A fitted model's guesses.

According to ML-r2SCAN+rVV10, tetragonal BiOBr(001)/monoclinic As2Te3(201) (remark: this method failed a lab check) has a W_sep of 0.2 J m-2.

At the ML-r2SCAN level, the Ga6B15W4 (21-30) surface in P6_3/mmc, No. 194 shows a γ_surf of 2.1 J m-2.

According to ML-r2SCAN with HSE06's shift, non-crystalline Zr-Sc-O (cation ratio Zr:Sc = 61:39) (remark: a learned potential made the glass; this method failed a lab check) has an estimated Tauc-plot optical bandgap of 5.2 eV.

At the ML-r2SCAN level, K2Zn2O3 in C2/m shows an ε_elec from r2SCAN of 3.4.